Estimates, from a fitted model

# ML-estimated band gap [electronvolts]; ML-estimated highest phonon frequency [meV]; ML-estimated heat conductivity [W/(m K)]; ML-estimated Young's modulus [GPa]
Ca$_2$Sr$_2$Sb$_2$O is 1.36 39.2 1.3 76
Li$_2$Cd$_3$Te$_4$ is 2.01 34.7 1.2 35.0
Cd$_{3.8}$Mg$_{0.2}$P$_2$Cl$_3$ is 2.31 45.1 1.1 45.1
SrZn$_5$Sb$_4$ is 0.08 22.6 1.6 42.8
Tl0.05TeIn0.95 is 0.50 16.5 0.69 39.4
MnSe$_{0.9}$S$_{0.1}$ is 2.71 32.5 2.4 48.0
LaGeTe3 is 0.78 29.3 0.66 44.4
Ta$_3$Cl$_4$Br$_4$ is 1.10 47.6 2.0 37.4
Sr0.9Ca0.1Cu3O4 is 1.01 73.1 4.3 106
K$_2$HgTe$_{0.2}$Se$_{1.8}$ is 1.97 26.1 0.54 24.5
MgHg$_2$Ba$_{0.04}$Sr$_{0.96}$Te$_4$ is 1.08 28.2 0.37 37.3
Li$_2$V$_5$Fe$_3$PdO$_{19}$ is 1.63 116 2.6 104
Al$_{0.65}$Y$_{0.35}$P is 1.61 53.7 4.5 106
In$_2$KLiSe$_4$ is 2.48 39.0 1.5 33.7
Ho$_3$W(IO$_2$)$_3$ is 2.49 103 1.6 74
La$_3$AlNiS$_7$ is 1.92 58.5 1.3 76
Cu$_{1.95}$Ag$_{0.05}$ClBr is 2.98 23.7 0.61 29.2
Sc$_2$Cu$_3$P$_4$Te$_{0.8}$O$_{15.2}$ is 2.75 140 1.9 107
LaGdSe3 is 1.43 26.3 1.1 76
CsCu2PS4 (space group Pmn21) is 2.96 66.8 0.9 58
Rb$_{1.13}$K$_{0.87}$LiNbS$_4$ is 2.98 62.6 0.9 22.1
Sn0.81In0.19O is 1.62 71.8 2.6 71
Cs$_2$Ca$_3$Zn$_{14}$P$_{12}$ is 1.26 41.7 1.8 90
TaBe3S2F7 is 3.91 125 2.3 48.2